{"compound": "hexagonal NiRuP", "space_group": "P-62m, hexagonal", "system": "(11-21) face", "method": "ML-RPBE", "adsorption energy of atomic oxygen at the GGA-RPBE level [eV]": 0.27}
{"compound": "NaCu2Ta4O12", "space_group": "Pmmn", "system": "(001) surface", "method": "an ML model of the study of adsorption in HSE06 (starting from r2SCAN's structures)", "adsorption energy E_ads of OH calculated with the HSE06 hybrid functional [eV]": 0.77}
{"compound": "hexagonal Nb4GaB2P", "space_group": "P-6m2, hexagonal", "system": "(10-12) face", "method": "ML-RPBE", "adsorption energy of atomic sulfur at the GGA-RPBE level [eV]": -2.83}
{"compound": "hexagonal ZrPt3", "space_group": "P6/mmm, hexagonal", "system": "(11-22) face", "method": "ML-RPBE", "adsorption energy of atomic carbon at the GGA-RPBE level [eV]": 2.63}
{"compound": "trigonal PdNi8Sr4Te8", "space_group": "P3m1, trigonal", "system": "(0001) face", "method": "ML-RPBE", "adsorption energy of atomic hydrogen at the GGA-RPBE level [eV]": -0.18}
{"compound": "hexagonal Zr (zirconium)", "space_group": "P63/mmc, hexagonal", "system": "(10-13) face", "method": "ML-RPBE", "RPBE-calculated adsorption energy E_ads for OH [eV]": -2.25}
{"compound": "rhombohedral Bi2Fe7", "space_group": "R-3m, rhombohedral", "system": "(0001) face", "method": "ML-RPBE", "adsorption energy of atomic hydrogen at the GGA-RPBE level [eV]": -0.13}
{"compound": "trigonal BaMgPt2O6", "space_group": "P-31m, trigonal", "system": "(0001) face", "method": "an ML model of the study of adsorption in HSE06 (starting from r2SCAN's structures)", "fluorine adsorption energy calculated with the HSE06 hybrid functional [eV]": 0.80}
{"compound": "HoNbIn4", "space_group": "P6/mmm", "system": "(0001) surface", "method": "ML-r²SCAN", "ΔE_H* (r2SCAN) [eV]": -0.28}
{"compound": "tetragonal Y4Zr4Sc18Al8Pd", "space_group": "P4/mmm, tetragonal", "system": "(112) face", "method": "an ML model of the study of adsorption in HSE06+D4 (starting from r2SCAN's structures)", "ΔE_ads(CO) at the HSE06-D4 level [eV]": -3.67}
{"compound": "hexagonal FeB2 (iron diboride)", "space_group": "P6/mmm, hexagonal", "system": "(11-20) face", "method": "ML-RPBE", "adsorption energy of atomic hydrogen at the GGA-RPBE level [eV]": -0.45}
{"compound": "V3W3Mo", "space_group": "P-1", "system": "(010) surface", "method": "ML-RPBE", "adsorption energy of atomic chlorine at the GGA-RPBE level [eV]": -1.98}